{"compound": "hexagonal gallium nitride (10-10)/cesium oxide (0001) heterostructure, lattice match 2", "method": "ML-r2SCAN+rVV10 with HSE06 band edges", "band offset VBM(GaN) − VBM(Cs2O) [eV]": -2.22}
{"compound": "Fm-3m NaCl(110) on R-3 MnTiO3(01-12)", "method": "ML-r2SCAN+rVV10 with HSE06 band edges", "band offset VBM(NaCl) − VBM(MnTiO3) [eV]": -2.34}
{"compound": "SrMg2As2(0001)/barium zirconate (110) heterostructure", "method": "ML-r2SCAN+rVV10 with HSE06 band edges", "band offset VBM(SrMg2As2) − VBM(BaZrO3) [eV]": 3.35}
{"compound": "magnesium oxide (100)/gadolinium stannate (110) heterostructure", "method": "ML-r2SCAN+rVV10 with HSE06 band edges", "remark": "4f levels left out", "band offset VBM(MgO) − VBM(Gd2Sn2O7) [eV]": 0.46}
{"compound": "yttrium oxide (110)/barium orthotitanate (10-1) heterostructure", "method": "ML-r2SCAN+rVV10 with HSE06 band edges", "band offset VBM(Y2O3) − VBM(Ba2TiO4) [eV]": 0.22}
{"compound": "gallium arsenide (110)/KHoS2(0001) heterostructure, lattice match 2", "method": "ML-r2SCAN+rVV10 with HSE06 band edges", "remark": "4f levels left out", "band offset VBM(GaAs) − VBM(KHoS2) [eV]": -0.96}
{"compound": "tin dioxide (110)/thallium indium ditelluride (110) heterostructure", "method": "ML-r2SCAN+rVV10 with HSE06 band edges", "band offset VBM(SnO2) − VBM(TlInTe2) [eV]": -3.13}
{"compound": "ruthenium diarsenide (010)/AlInAs2(001) [zincblende (100)] heterostructure", "method": "ML-r2SCAN+rVV10 with HSE06 band edges", "band offset VBM(RuAs2) − VBM(AlInAs2) [eV]": -0.28}
{"compound": "Fm-3m RbCl(100) on F-43m InP(110)", "method": "ML-r2SCAN+rVV10 with HSE06 band edges", "band offset VBM(RbCl) − VBM(InP) [eV]": -2.84}
{"compound": "thallium bismuth sulfide (0001)/magnesium iodide (0001) heterostructure", "method": "ML-r2SCAN+rVV10 with HSE06 band edges", "band offset VBM(TlBiS2) − VBM(MgI2) [eV]": 2.67}
{"compound": "Ga4GeO8(20-1)/barium oxide (100) heterostructure", "method": "ML-r2SCAN+rVV10 with HSE06 band edges", "band offset VBM(Ga4GeO8) − VBM(BaO) [eV]": -3.98}
{"compound": "potassium cuprate(III) (110)/trigonal germanium dioxide (10-10) heterostructure", "method": "ML-r2SCAN+rVV10 with HSE06 band edges", "band offset VBM(KCuO2) − VBM(GeO2) [eV]": 1.29}
{"compound": "barium stannate (100)/scandium oxide (100) heterostructure", "method": "ML-r2SCAN+rVV10 with HSE06 band edges", "band offset VBM(BaSnO3) − VBM(Sc2O3) [eV]": 0.10}
{"compound": "calcium oxide (100)/zirconium diselenide (0001) heterostructure", "method": "ML-r2SCAN+rVV10 with HSE06 band edges", "band offset VBM(CaO) − VBM(ZrSe2) [eV]": -0.21}
{"compound": "barium metasilicate (001)/InGaO3(0001) heterostructure", "method": "ML-r2SCAN+rVV10 with HSE06 band edges", "band offset VBM(BaSiO3) − VBM(InGaO3) [eV]": 0.12}
{"compound": "magnesium bromide (0001)/thallium monoselenide (100) heterostructure", "method": "ML-r2SCAN+rVV10 with HSE06 band edges", "band offset VBM(MgBr2) − VBM(TlSe) [eV]": -2.55}